Compound & Space group & System & Method & Remark & Result \\
\hline
InMnLiO4(110) slab & Imma & - & ML-r2SCAN & - & surface formation energy 1.0 J/m^2 \\
Al2CaSrSi2N6 & P1 & at 300 K & ML-r2SCAN & - & phonon thermal conductivity of the isotopically pure crystal 13 W/(m K) \\
amorphous Si49Y29Mg22 oxide & - & - & ML-r2SCAN+rVV10 & a learned potential made the glass & modulus of elasticity 96 GPa \\
Zr4N2H(001) slab & I-4m2 & - & ML-r2SCAN & - & surface formation energy 1.6 J/m^2 \\
Nb4Ga4Sr7BaO24 & P-43m & - & ML-PBE0 & without LO-TO splitting & maximum zone-center phonon frequency (no LO-TO splitting) 853 cm^-1 \\
Ag8Al8OS15 & C2 & - & ML-r2SCAN and PBEsol+U & - & electronic contribution to the dielectric constant 5.6 \\
MoReP(11-20) slab & P-62m & - & ML-r2SCAN & - & surface formation energy 2.2 J/m^2 \\
Mo2B deposited on O-terminated diamond(110) & - & - & ML-r2SCAN with HSE06 band edges & this method failed a lab check & φBn 2.9 eV \\
Sc2AgTe3(100) slab & C2/m & - & ML-r2SCAN & - & surface formation energy 0.4 J/m^2 \\
monolayer Bi2Se3 on Zn(0001) & - & - & ML-r2SCAN+rVV10 with HSE06 band edges & this method failed a lab check & φBn -0.8 eV \\
NaPaB2O6 & Pmn21 & interstitial O, in the growth that favours it most & ML-r2SCAN with HSE06 band edges & further charges may be stable & defect formation energy E^f for a mid-gap Fermi level 1.4 eV \\
a-Ta20.2Si4.6Al4.3Ti1.5O69.3 & - & - & ML-r2SCAN with HSE06's shift & a learned potential made the glass; this method failed a lab check & estimated optical band gap (Tauc) 4.7 eV \\